## P63mc CdSe(11-20) on I-42d AgInS2(101)
ML-r2SCAN+rVV10 with HSE06 band edges results
VBM of CdSe relative to AgInS2: -0.04 eV

## I-42d CuAlS2(110) on P-3m1 Ag2BaS2(0001)
ML-r2SCAN+rVV10 with HSE06 band edges results
VBM of CuAlS2 relative to Ag2BaS2: 0.13 eV

## orthorhombic AlTaO4(010)/tetragonal BaTiO3(210) heterostructure, coincidence cell 3
ML-r2SCAN+rVV10 with HSE06 band edges results
VBM of AlTaO4 relative to BaTiO3: -0.67 eV

## tetragonal Ba2CaWO6(112)/trigonal GeO2(10-10) heterostructure
ML-r2SCAN+rVV10 with HSE06 band edges results
VBM of Ba2CaWO6 relative to GeO2: 1.28 eV

## hexagonal GaS(0001)/tetragonal BaO2(001) heterostructure
ML-r2SCAN+rVV10 with HSE06 band edges results
VBM of GaS relative to BaO2: -0.32 eV

## cubic K2O(111)/orthorhombic Ca2Sn(001) heterostructure
ML-r2SCAN+rVV10 with HSE06 band edges results
VBM of K2O relative to Ca2Sn: -2.72 eV

## cubic InAs(110)/tetragonal CuInSe2(101) heterostructure
ML-r2SCAN+rVV10 with HSE06 band edges results
VBM of InAs relative to CuInSe2: 0.19 eV

## monoclinic Cu2SiS3(010)/cubic AlAs(110) heterostructure
ML-r2SCAN+rVV10 with HSE06 band edges results
VBM of Cu2SiS3 relative to AlAs: 0.10 eV